Estimated by a model fitted to DFT

IrGe(001)/wurtzite CuI(10-10) interface by ML-predicted r2SCAN+rVV10 (remark: this method failed a lab check: work of separation) -> work of separation 0.97 J m-2
P6/mmm YSi2(10-11) on Fd-3m LaMg2(111) by ML-predicted r2SCAN+rVV10 -> work of separation 1.97 J m-2
I4/m Ti4O5(101) on P-3m1 AgScSe2(10-10) by ML-predicted r2SCAN+rVV10 (remark: this method failed a lab check: work of separation) -> work of separation 2.16 J m-2
NdHg(110)/hexagonal La(0001) interface by ML-predicted r2SCAN+rVV10 -> work of separation 1.86 J m-2
R-3m Bi3Se4(0001) on Fd-3m YRh2(100) by ML-predicted r2SCAN+rVV10 -> work of separation 2.69 J m-2
GdInO3(10-10)/CsBr(100) interface by ML-predicted r2SCAN+rVV10 -> work of separation 0.51 J m-2
BiOF(001)/AlInAs2(001) [zincblende (100)] interface by ML-predicted r2SCAN+rVV10 -> work of separation 0.44 J m-2
NbAu2(11-20)/YSe(100) interface by ML-predicted r2SCAN+rVV10 -> work of separation 2.06 J m-2
P21212 Pd7Se4(110) on P63/mmc Ti3AlC2(0001) by ML-predicted r2SCAN+rVV10 -> work of separation 4.31 J m-2
I4/mmm Pt2Si(100) on Pm-3m ErMg(100) by ML-predicted r2SCAN+rVV10 -> work of separation 3.77 J m-2
LiPb(10-11)/LiB3O5(100) interface by ML-predicted r2SCAN+rVV10 (remark: this method failed a lab check: work of separation) -> work of separation 0.77 J m-2
SrCuAs(11-20)/ZnTe(111)A interface by ML-predicted r2SCAN+rVV10 -> work of separation 0.83 J m-2
Ta2C(0001)/HoHg(100) interface by ML-predicted r2SCAN+rVV10 -> work of separation 3.39 J m-2
P4/mmm MnAl(001) on P63/mmc Lu(0001) by ML-predicted r2SCAN+rVV10 -> work of separation 3.36 J m-2
cubic La(111)/Bi2Se3(0001) interface by ML-predicted r2SCAN+rVV10 (remark: this method failed a lab check: work of separation) -> work of separation 2.08 J m-2
LaMg(111)/KPrTe2(0001) interface by ML-predicted r2SCAN+rVV10 (remark: this method failed a lab check: work of separation) -> work of separation 0.55 J m-2